Neural-network predictions for possibly hypothetical materials (not first-principles results):

According to ML-r2SCAN+rVV10, Ca2Hf2Ni8As9 (I4/mmm) (remark: without LO-TO splitting) has a top optical phonon of 289 cm⁻¹.
According to ML-r2SCAN+U, trigonal Ca₂NiScO₆ (#149) (remark: without LO-TO splitting) has a top optical phonon of 679 cm⁻¹.
According to ML-r2SCAN meta-GGA, monoclinic K₄Na₂Si₆O₁₅ (#15) (remark: without LO-TO splitting) has a top optical phonon of 1160 cm⁻¹.
At the ML-r2SCAN+U level, tetragonal Li₂Zr₂V₃CdNiO₁₂ (#82) (remark: without LO-TO splitting) shows a top optical phonon of 731 cm⁻¹.
According to ML-r2SCANh, monoclinic Sr₂WO₄S (#15) (remark: without LO-TO splitting) has a top optical phonon of 945 cm⁻¹.
According to ML-r2SCAN meta-GGA, rhombohedral PZT 60/40 (#160) (remark: without LO-TO splitting) has a top optical phonon of 800 cm⁻¹.
According to ML-r2SCAN meta-GGA, orthorhombic yttrium oxytungstate (#19) (remark: without LO-TO splitting) has a top optical phonon of 860 cm⁻¹.
According to ML-r2SCAN meta-GGA, orthorhombic CaNiGe (#62) (remark: without LO-TO splitting) has a top optical phonon of 258 cm⁻¹.